Estimates, from a fitted model

For each compound: ML-estimated static permittivity; ML-estimated atomic volume Ω [Å³/atom]
CeTaScO6 | 28.7 12.58
Bi<sub>3</sub>PrMg<sub>4</sub>O<sub>10</sub> | 26.6 13.50
Mo<sub>3</sub>NdK<sub>3</sub>O<sub>12</sub> | 8.4 17.02
Ta<sub>4</sub>Ca<sub>5</sub>O<sub>15</sub> | 36.4 12.55
RbAlS2 [I-42d] | 7.7 26.5
GaErO<sub>3</sub> | 13.1 11.82
Al<sub>11</sub>Si<sub>9</sub> | 24.1 19.01
Er<sub>2</sub>Tb<sub>3</sub>O<sub>2</sub>F<sub>11</sub> | 10.9 13.11
Cu2NbO3(AsO4) | 11.4 12.76
Ti<sub>0.99</sub>Si<sub>0.01</sub>S<sub>2</sub> | 109 19.20
Al<sub>3</sub>Sr<sub>3</sub>Ge<sub>2</sub>SbO<sub>14</sub> | 11.0 13.23
HoS3Sc | 21.0 21.0
Ta<sub>3</sub>NdBa<sub>3</sub>S<sub>12</sub> [R-3m, No. 166] | 30.1 24.6
HoCsSiO<sub>4</sub> | 9.8 16.00
KTa0.35Nb0.65S3 | 37.2 24.1
BePr<sub>2</sub>BaO<sub>5</sub> | 25.3 13.80
Ba<sub>2</sub>Mg<sub>0.93</sub>Zn<sub>0.07</sub>WO<sub>6</sub> | 18.5 13.32
Cr2PbS4 | 23.6 19.16
Al<sub>3</sub>PrSr<sub>4</sub>O<sub>10</sub> | 13.1 14.41
K2HSCl | 6.1 25.8
Ga<sub>2</sub>Ba<sub>2</sub>GeSe<sub>3</sub> | 15.1 28.2
BaLiPC<sub>2</sub>O<sub>6</sub> | 6.9 13.18
NaMnI2ClO6 | 8.3 16.52
GaCa<sub>4</sub>N<sub>3</sub>O | 14.1 15.24
Bi<sub>2</sub>Lu<sub>3</sub>AlO<sub>9</sub> | 29.7 13.50
Tm<sub>1.7</sub>Sc<sub>0.3</sub>O<sub>3</sub> | 12.4 13.92
CdNbLiO<sub>4</sub> [P4<sub>3</sub>22, No. 95] | 14.9 12.08
Ca4YBi3O10 | 20.9 15.83
W<sub>4</sub>CrGd<sub>2</sub>NaO<sub>13</sub> | 17.8 12.24
KTa<sub>0.8</sub>Nb<sub>0.2</sub>O<sub>3</sub> | 374 13.03
Sr4La3NdO10 | 25.3 17.00
Pt<sub>2</sub>MnCaO<sub>6</sub> [Cmmm, No. 65] | 13.3 11.57